# Machine-learning estimates for real and hypothetical materials (not calculations)

monoclinic C12H18O2S (space group Cc, No. 9), potassium incorporated on the carbon sublattice, in the growth that favours it most
functional: ML-r²SCAN with HSE06 band edges
remark: further charges may be stable
ΔHf (EF = E_VBM + Eg/2): 3.23 eV